These calculated values have been blurred a little, so none is exact

At the approximate HSE06 level, the N_i-N_i pair in baddeleyite-type HfO2 shows a 0/-1 level below the conduction band minimum of 1.82 eV.
According to approximate HSE06, C on O's site next to La on Hf's site in HfZrO4 (Pc) (an ordered alloy) (remark: the host may rearrange around C_O–La_Hf(+5); C_O–La_Hf(+5) may not be converged; the host may rearrange around C_O(+4)) has a complex binding energy with E_F at mid-gap of 0.8 eV.
At the approximate HSE06 level, the Ca_Al-Y_Al pair in corundum (Al2O3) shows an energy lowering upon pairing, Ca_Al(+1) + Y_Al(0) → Ca_Al–Y_Al(+1) of 0.08 eV.
At the approximate HSE06 level, B on the Al sublattice with the O_N substitutional defect as its nearest neighbour in wurtzite AlN shows an equilibrium binding energy at mid-gap of 1.26 eV.